Machine-learning estimates, not calculations

Task: estimate the estimated HSE06 result for the first-neighbour pair formed by Sr at a site normally held by Hf and I at a site normally held by O in monoclinic HfO2 (P21/c).
Answer: binding energy (positive if they attract) (I_O(+3) + Sr_Hf(+1) → I_O–Sr_Hf(+4)) 1.96 eV